Estimated by a model fitted to DFT

When the C_O-V_Al complex in α-Al2O3 is calculated with ML-estimated HSE06, the fixed-charge binding energy (q = +1) is 6.03 eV.
When the -5 state of the Fe_Hf-V_Hf pair in HfO2 (monoclinic) is calculated with surrogate r2SCAN, the migration barrier is 2.65 eV.
We ran surrogate HSE06 on a complex of O in place of one Si atom and a Be interstitial in 4H-SiC [P63mc] (remark: shallow levels aren't counted) and found that its ε(-1/-2) above the valence band maximum is 3.07 eV.
We ran ML-HSE06 on Ti in place of one Ga atom beside Fe on the Ga site in β-Ga2O3 and found that its charge-conserving binding energy for Fe_Ga(0) + Ti_Ga(0) → Fe_Ga–Ti_Ga(0) is 0.29 eV.